Surrogate-model predictions

compound, space group, system, theory, remark, result
w-AlN, -, K atom occupying an Al site beside substitutional C on the Al sublattice, estimated HSE06, shallow levels aren't counted, ε(+1/0) above the valence band maximum 1.32 eV
HfZrO4, Pc, "complex of a vacancy on the zirconium site and the zirconium vacancy, an ordered alloy", surrogate HSE06, shallow levels aren't counted, position of the 0/-1 level above the VBM 1.54 eV
4H-SiC, -, lithium atom at an interstitial site beside substitutional boron on the carbon sublattice, ML-estimated HSE06, -, binding energy in the neutral charge state 3.57 eV
beta-Ga2O3, C2/m, P_O-Si_Ga pair, surrogate HSE06, -, stabilization energy of the pair in P_O(+1) + Si_Ga(+1) → P_O–Si_Ga(+2) -0.6 eV
rutile GeO2, -, K-on-Ge substitution and an extra H atom between lattice sites side by side, estimated HSE06, -, binding energy at E_F = mid-gap 1.85 eV
silicon, -, Pt occupying one Si site with Au occupying one Si site as its nearest neighbour, surrogate HSE06, -, binding energy (positive if they attract) (Au_Si(0) + Pt_Si(+1) → Au_Si–Pt_Si(+1)) 1.4 eV
bixbyite In2O3, -, nearest-neighbor pair of titanium in place of one indium atom and titanium replacing an indium atom, ML-estimated HSE06, -, charge-neutral pair binding energy -0.25 eV
wurtzite GaN, P63mc, Fe_Ga substitutional defect next to La occupying one Ga site, surrogate HSE06, -, binding energy (positive if they attract) (Fe_Ga(-1) + La_Ga(0) → Fe_Ga–La_Ga(-1)) 0.18 eV
LaAlO3, R-3c, "Co migration by the interstitial mechanism, rhombohedral, charge +3", ML-estimated r2SCAN, -, energy barrier for diffusion (excluding formation) 2.58 eV
zinc-blende GaAs, -, substitutional Ga on the As sublattice next to Mg replacing a Ga atom, ML-predicted HSE06, -, binding energy for Ga_As(+1) + Mg_Ga(-1) → Ga_As–Mg_Ga(0) 0.71 eV
"hafnon, HfSiO4", -, first-neighbour pair formed by the O monovacancy and the Ag-on-Hf substitution, ML-predicted HSE06, -, pair binding energy for a Fermi level at mid-gap 2.63 eV
monoclinic HfO2, P21/c, B_Hf-Li_i pair, ML-HSE06, shallow levels aren't counted, +2/+1 level relative to the VBM 0.39 eV
CaF2, Fm-3m, "+2 state of Re in interstitial configuration, fluorite-type", ML-predicted r2SCAN, -, hopping barrier for long-range diffusion 2.49 eV
β-Si3N4, -, I on N's site next to Si on N's site, estimated HSE06, -, binding energy when E_F lies at mid-gap 1.01 eV
α-quartz SiO2, -, interstitial Be next to interstitial H, ML-predicted HSE06, -, equilibrium binding energy at the conduction band's bottom 0.46 eV
GaSb, -, "interstitial Br [-1], zinc-blende", ML-HSE06, -, migration barrier 1.06 eV